Estimates from a network trained on simulations for real and hypothetical materials (not simulated directly):

ML-HSE06 + SOC gives a Ga₀.₁₂₅Al₀.₈₇₅Sb/InP₀.₈₇₅As₀.₁₂₅ heterostructure grown on InP(001) (remark: this method failed a lab check) a CBO (InAs₀.₁₂₅P₀.₈₇₅ − Al₀.₈₇₅Ga₀.₁₂₅Sb) of -0.6 eV. ML-HSE06 + SOC gives an In₀.₂₅Ga₀.₇₅As₀.₂₅Sb₀.₇₅/In₀.₀₆₂₅Ga₀.₉₃₇₅As₀.₁₂₅Sb₀.₈₇₅ heterostructure grown on GaSb(110) (remark: this method failed a lab check) a CBO (In₀.₀₆₂₅Ga₀.₉₃₇₅As₀.₁₂₅Sb₀.₈₇₅ − In₀.₂₅Ga₀.₇₅As₀.₂₅Sb₀.₇₅) of 0.1 eV. ML-HSE06 + SOC predicts that a Sn₀.₀₆₂₅Ge₀.₉₃₇₅/Ge₀.₆₈₇₅Si₀.₃₁₂₅ heterostructure grown on Si₀.₇₅Ge₀.₂₅(001) (remark: this method failed a lab check) has a CBO (Si₀.₃₁₂₅Ge₀.₆₈₇₅ − Ge₀.₉₃₇₅Sn₀.₀₆₂₅) of -0.1 eV. ML-HSE06 + SOC gives a Ga₀.₅In₀.₅Sb/InP₀.₂₅As₀.₇₅ heterostructure grown on InP(001) (remark: this method failed a lab check) a CBO (InAs₀.₇₅P₀.₂₅ − In₀.₅Ga₀.₅Sb) of -0.6 eV. ML-HSE06 + SOC predicts that an InSb₀.₄₃₇₅P₀.₅₆₂₅/In₀.₁₂₅Al₀.₈₇₅As₀.₉₃₇₅Sb₀.₀₆₂₅ heterostructure grown on GaAs(110) (remark: this method failed a lab check) has a CBO (In₀.₁₂₅Al₀.₈₇₅As₀.₉₃₇₅Sb₀.₀₆₂₅ − InP₀.₅₆₂₅Sb₀.₄₃₇₅) of 0.5 eV. ML-HSE06 + SOC gives an InP₀.₉₃₇₅As₀.₀₆₂₅/GaAs heterostructure grown on Hg₀.₃₁₂₅Mg₀.₆₈₇₅S(001) (remark: this method failed a lab check) a CBO (GaAs − InAs₀.₀₆₂₅P₀.₉₃₇₅) of 0.1 eV. ML-HSE06 + SOC gives a GaP₀.₀₆₂₅As₀.₉₃₇₅/In₀.₅Al₀.₅As₀.₆₂₅Sb₀.₃₇₅ heterostructure grown on In₀.₂₅Al₀.₇₅P(001) (remark: this method failed a lab check) a CBO (In₀.₅Al₀.₅As₀.₆₂₅Sb₀.₃₇₅ − GaAs₀.₉₃₇₅P₀.₀₆₂₅) of -0.1 eV. ML-HSE06 + SOC predicts that a Cd₀.₆₈₇₅Zn₀.₃₁₂₅Se/Al₀.₉₃₇₅In₀.₀₆₂₅As heterostructure grown on Ge(110) (remark: this method failed a lab check) has a CBO (In₀.₀₆₂₅Al₀.₉₃₇₅As − Zn₀.₃₁₂₅Cd₀.₆₈₇₅Se) of 0.7 eV. ML-HSE06 + SOC predicts that a Ga₀.₈₇₅In₀.₁₂₅Sb/AlSb heterostructure grown on GaSb(110) (remark: this method failed a lab check) has a CBO (AlSb − In₀.₁₂₅Ga₀.₈₇₅Sb) of 0.5 eV. ML-HSE06 + SOC predicts that an In₀.₁₈₇₅Al₀.₆₂₅Ga₀.₁₈₇₅As/Al₀.₆₂₅Ga₀.₃₇₅As₀.₆₈₇₅Sb₀.₃₁₂₅ heterostructure grown on GaP₀.₅₆₂₅Sb₀.₄₃₇₅(001) (remark: this method failed a lab check) has a CBO (Al₀.₆₂₅Ga₀.₃₇₅As₀.₆₈₇₅Sb₀.₃₁₂₅ − In₀.₁₈₇₅Al₀.₆₂₅Ga₀.₁₈₇₅As) of 0.1 eV. ML-HSE06 + SOC predicts that Al0.8125Ga0.1875P/In0.0625Ga0.9375As0.3125P0.6875 on Al0.6875Ga0.3125P(110) (remark: this method failed a lab check) has a CBO (In₀.₀₆₂₅Ga₀.₉₃₇₅As₀.₃₁₂₅P₀.₆₈₇₅ − Al₀.₈₁₂₅Ga₀.₁₈₇₅P) of 0.4 eV. ML-HSE06 + SOC gives a Si₀.₉₃₇₅Ge₀.₀₃₁₂₅Sn₀.₀₃₁₂₅/ZnTe₀.₀₆₂₅Se₀.₉₃₇₅ heterostructure grown on GaAs(110) (remark: this method failed a lab check) a CBO (ZnSe₀.₉₃₇₅Te₀.₀₆₂₅ − Si₀.₉₃₇₅Ge₀.₀₃₁₂₅Sn₀.₀₃₁₂₅) of 0.3 eV. ML-HSE06 + SOC gives an InAs/Ge₀.₁₈₇₅Si₀.₈₁₂₅ heterostructure grown on Si₀.₇₅Ge₀.₂₅(001) (remark: this method failed a lab check) a CBO (Si₀.₈₁₂₅Ge₀.₁₈₇₅ − InAs) of 0.3 eV. ML-HSE06 + SOC predicts that InAs/In0.625Al0.375As0.75Sb0.25 on InP(001) (remark: this method failed a lab check) has a CBO (In₀.₆₂₅Al₀.₃₇₅As₀.₇₅Sb₀.₂₅ − InAs) of 0.6 eV. ML-HSE06 + SOC predicts that CdS/In0.4375Al0.5625As on CdS(001) (remark: this method failed a lab check) has a CBO (In₀.₄₃₇₅Al₀.₅₆₂₅As − CdS) of 0.7 eV. ML-HSE06 + SOC gives an Al₀.₈₇₅B₀.₁₂₅As₀.₀₆₂₅Sb₀.₉₃₇₅/AlSb₀.₉₃₇₅As₀.₀₆₂₅ heterostructure grown on InP(001) (remark: this method failed a lab check) a CBO (AlAs₀.₀₆₂₅Sb₀.₉₃₇₅ − Al₀.₈₇₅B₀.₁₂₅As₀.₀₆₂₅Sb₀.₉₃₇₅) of 0.0 eV. ML-HSE06 + SOC predicts that CdS/Hg0.3125Mg0.6875S0.875Te0.125 on GaAs(001) (remark: this method failed a lab check) has a CBO (Hg₀.₃₁₂₅Mg₀.₆₈₇₅S₀.₈₇₅Te₀.₁₂₅ − CdS) of 0.3 eV. ML-HSE06 + SOC gives a Ga₀.₈₁₂₅Al₀.₁₈₇₅Sb/Al₀.₆₂₅Ga₀.₃₇₅As₀.₄₃₇₅Sb₀.₅₆₂₅ heterostructure grown on InP(001) (remark: this method failed a lab check) a CBO (Al₀.₆₂₅Ga₀.₃₇₅As₀.₄₃₇₅Sb₀.₅₆₂₅ − Al₀.₁₈₇₅Ga₀.₈₁₂₅Sb) of 0.1 eV. ML-HSE06 + SOC gives In0.5Ga0.5As0.9375Sb0.0625/In0.0625Al0.9375As on Ge(110) (remark: this method failed a lab check) a CBO (In₀.₀₆₂₅Al₀.₉₃₇₅As − In₀.₅Ga₀.₅As₀.₉₃₇₅Sb₀.₀₆₂₅) of 0.4 eV. ML-HSE06 + SOC gives AlAs0.5625Sb0.4375/In0.0625Ga0.9375As0.75Sb0.25 on InP(001) (remark: this method failed a lab check) a CBO (In₀.₀₆₂₅Ga₀.₉₃₇₅As₀.₇₅Sb₀.₂₅ − AlAs₀.₅₆₂₅Sb₀.₄₃₇₅) of -0.6 eV. ML-HSE06 + SOC gives a Ga₀.₃₁₂₅Al₀.₆₈₇₅N/In₀.₁₈₇₅Al₀.₅Ga₀.₃₁₂₅N heterostructure grown on Al₀.₄₃₇₅Ga₀.₅₆₂₅N(0001) (remark: this method failed a lab check) a CBO (In₀.₁₈₇₅Al₀.₅Ga₀.₃₁₂₅N − Al₀.₆₈₇₅Ga₀.₃₁₂₅N) of -0.9 eV. ML-HSE06 + SOC predicts that a Si/Mg₀.₃₁₂₅Cd₀.₆₈₇₅S heterostructure grown on InP(110) (remark: this method failed a lab check) has a CBO (Cd₀.₆₈₇₅Mg₀.₃₁₂₅S − Si) of 0.2 eV. ML-HSE06 + SOC predicts that InAs/GaAs on GaAs(001) (remark: this method failed a lab check) has a CBO (GaAs − InAs) of 0.6 eV. ML-HSE06 + SOC predicts that an Al₀.₆₈₇₅In₀.₃₁₂₅N/GaN heterostructure grown on Al₀.₁₈₇₅Ga₀.₈₁₂₅N(0001) (remark: this method failed a lab check) has a CBO (GaN − In₀.₃₁₂₅Al₀.₆₈₇₅N) of 0.2 eV. ML-HSE06 + SOC gives In0.375Al0.625As0.375Sb0.625/MgSe0.25Te0.75 on GaSb(001) (remark: this method failed a lab check) a CBO (MgSe₀.₂₅Te₀.₇₅ − In₀.₃₇₅Al₀.₆₂₅As₀.₃₇₅Sb₀.₆₂₅) of 0.4 eV. ML-HSE06 + SOC gives a Si₀.₇₅Ge₀.₁₂₅Sn₀.₁₂₅/Ge₀.₅Si₀.₅ heterostructure grown on Si(001) (remark: this method failed a lab check) a CBO (Si₀.₅Ge₀.₅ − Si₀.₇₅Ge₀.₁₂₅Sn₀.₁₂₅) of 0.2 eV. ML-HSE06 + SOC gives Zn0.75Cd0.25Te/AlSb on GaSb(110) (remark: this method failed a lab check) a CBO (AlSb − Zn₀.₇₅Cd₀.₂₅Te) of 0.1 eV. ML-HSE06 + SOC gives a Mg₀.₆₈₇₅Hg₀.₃₁₂₅Se/ZnTe₀.₆₈₇₅S₀.₃₁₂₅ heterostructure grown on InP(001) (remark: this method failed a lab check) a CBO (ZnS₀.₃₁₂₅Te₀.₆₈₇₅ − Hg₀.₃₁₂₅Mg₀.₆₈₇₅Se) of 0.8 eV. ML-HSE06 + SOC predicts that a Ga₀.₁₂₅In₀.₈₇₅As/Al₀.₈₇₅Ga₀.₁₂₅As₀.₈₇₅Sb₀.₁₂₅ heterostructure grown on GaAs₀.₈₁₂₅P₀.₁₈₇₅(001) (remark: this method failed a lab check) has a CBO (Al₀.₈₇₅Ga₀.₁₂₅As₀.₈₇₅Sb₀.₁₂₅ − In₀.₈₇₅Ga₀.₁₂₅As) of 0.7 eV. ML-HSE06 + SOC predicts that a GaP₀.₅As₀.₅/GaP heterostructure grown on GaAs₀.₁₈₇₅P₀.₈₁₂₅(001) (remark: this method failed a lab check) has a CBO (GaP − GaAs₀.₅P₀.₅) of -0.1 eV. ML-HSE06 + SOC gives an Al₀.₄₃₇₅In₀.₅₆₂₅As/Ga₀.₃₁₂₅In₀.₆₈₇₅P heterostructure grown on GaAs(001) (remark: this method failed a lab check) a CBO (In₀.₆₈₇₅Ga₀.₃₁₂₅P − In₀.₅₆₂₅Al₀.₄₃₇₅As) of -0.1 eV. ML-HSE06 + SOC predicts that GaAs/GaP on GaP(110) (remark: this method failed a lab check) has a CBO (GaP − GaAs) of 0.3 eV.